Predictions of a model fitted to DFT for known or invented materials (not first-principles results):

Y₃Ni₂Be₂Si₄ (Immm, orthorhombic) by ML-r2SCAN => bulk modulus 117 GPa
LuSc₂TcC₄ (Fmm2, orthorhombic) by ML-r2SCAN => energy of formation -0.50 eV/atom
HfTe₂/monolayer WSSe (Se side down) junction by ML-r2SCAN+rVV10 with HSE06 band edges (remark: this method failed a lab check) => electron barrier 1.53 eV
TiS₂/monolayer SnS₂ junction by ML-r2SCAN+rVV10 with HSE06 band edges (remark: this method failed a lab check) => electron barrier 0.89 eV
Rb₂SiSe₄ (C2/m, monoclinic) by ML-r2SCAN and r2SCAN+rVV10 => electronic permittivity 4.19
InGaAs (In content 56.25%)/InAlP (In content 75%) heterojunction, strained to AlAs₀.₇₅Sb₀.₂₅ (001) by ML-HSE06 + SOC (remark: this method failed a lab check) => electron barrier from the first layer into the second 0.65 eV
Sc8TiGaN10 (Immm) by ML-r2SCAN => bulk modulus 218 GPa
Bi (R-3m), dilute Zn solute by ML-r2SCAN+rVV10 => heat of solution from its element 0.89 eV
NiAs–AlGaN₂(101̄0) interface by ML-r2SCAN => interface energy 1.87 J/m²
a-SiAlZrOx (Si:Al:Zr = 60:30:10) by ML-r2SCAN+rVV10 (remark: a learned potential made the glass) => density 2.69 g/cm³
C₁₄H₁₁N₂NdO₁₁ (P1̄, triclinic) by ML-r2SCAN+rVV10 => hole mass 13.7 m_e
monolayer MoSi2N4 on Ru(0001) by ML-r2SCAN+rVV10 with HSE06 band edges (remark: this method failed a lab check) => electron barrier 0.35 eV